K2S [Fm-3m], La on K's site, in the growth that favours it most by ML-r2SCAN+rVV10 with HSE06 band edges (remark: further charges may be stable) => formation energy ΔE$_f$ with the Fermi level at the center of the bandgap -0.5 eV
rubidium zinc arsenide Rb$_4$ZnAs$_2$ [No. 166], point defect Zn$_{Rb}$, under the most favorable growth conditions for the defect by ML-r2SCAN+rVV10 with HSE06 band edges (remark: further charges may be stable) => formation energy ΔE$_f$ with the Fermi level at the center of the bandgap 1.5 eV
actinium chloride AcCl$_3$ [No. 176], point defect Li$_{i}$, under the most favorable growth conditions for the defect by ML-r2SCAN+rVV10 with HSE06 band edges (remark: further charges may be stable) => formation energy ΔE$_f$ with the Fermi level at the center of the bandgap -1.8 eV
ordered GeSe$_{0.5}$S$_{0.5}$ [No. 11], point defect Ca$_{Ge}$, under the most favorable growth conditions for the defect by ML-r2SCAN+rVV10 with HSE06 band edges (remark: further charges may be stable) => formation energy ΔE$_f$ with the Fermi level at the center of the bandgap 0.6 eV
Ge1 N4 Sr4 [No. 14], point defect Co$_{i}$ by an ML model of the study of a defect (r2SCAN, against HSE06's band edges) (remark: further charges may be stable) => defect formation energy for a midgap Fermi level, minimized over the allowed atomic chemical potentials 1.8 eV
cesium niobium oxide CsNbO$_3$ [No. 5], point defect Cs$_{i}$, under the most favorable growth conditions for the defect by ML-r2SCAN with HSE06 band edges (remark: further charges may be stable) => formation energy ΔE$_f$ with the Fermi level at the center of the bandgap 0.0 eV
HgGaAlGeAs4 [Pc], Mg on Al's site, in the growth that favours it most by ML-r2SCAN+rVV10 with HSE06 band edges (remark: further charges may be stable) => formation energy ΔE$_f$ with the Fermi level at the center of the bandgap 0.5 eV
As4 Si2 Sr3 [No. 15], point defect V$_{Sr}$, under the most favorable growth conditions for the defect by ML-r2SCAN+rVV10 with HSE06 band edges (remark: further charges may be stable) => formation energy ΔE$_f$ with the Fermi level at the center of the bandgap 2.1 eV
N2 Si1 Sr1 [No. 61], point defect V$_{Sr}$, under the most favorable growth conditions for the defect by ML-r2SCAN with HSE06 band edges (remark: further charges may be stable) => formation energy ΔE$_f$ with the Fermi level at the center of the bandgap 0.9 eV
lanthanum hafnium oxide La$_2$Hf$_2$O$_7$ [No. 227], point defect Hf$_{La}$, under the most favorable growth conditions for the defect by ML-r2SCAN with HSE06 band edges (remark: further charges may be stable) => formation energy ΔE$_f$ with the Fermi level at the center of the bandgap -0.6 eV
AgPtIO6 [P-31c], O vacancy, in the growth that favours it most by ML-r2SCAN with HSE06 band edges (remark: further charges may be stable) => formation energy ΔE$_f$ with the Fermi level at the center of the bandgap 1.4 eV
Ge1 O2 [No. 60], point defect Al$_{Ge}$, under the most favorable growth conditions for the defect by ML-r2SCAN with HSE06 band edges (remark: further charges may be stable) => formation energy ΔE$_f$ with the Fermi level at the center of the bandgap 0.8 eV
lanthanum indium oxide La$_3$In$_5$O$_{12}$ [No. 51], point defect Fe$_{In}$ by an ML model of the study of a defect (r2SCAN, against HSE06's band edges, with one trapped carrier's self-interaction removed) (remark: further charges may be stable) => defect formation energy for a midgap Fermi level, minimized over the allowed atomic chemical potentials 0.4 eV
lutetium vanadium oxide LuVO$_4$ [No. 88], point defect Sm$_{Lu}$, under the most favorable growth conditions for the defect by ML-r2SCAN with HSE06 band edges (remark: further charges may be stable) => formation energy ΔE$_f$ with the Fermi level at the center of the bandgap 0.2 eV
Ag2ErSe4Tb [Cmm2], Tb-on-Ag antisite defect, under the most favorable growth conditions for the defect by ML-r2SCAN with HSE06 band edges (remark: further charges may be stable) => formation energy ΔE$_f$ with the Fermi level at the center of the bandgap 2.2 eV
BaGeF6 [R-3m], O on F's site, in the growth that favours it most by ML-r2SCAN with HSE06 band edges (remark: further charges may be stable) => formation energy ΔE$_f$ with the Fermi level at the center of the bandgap 1.8 eV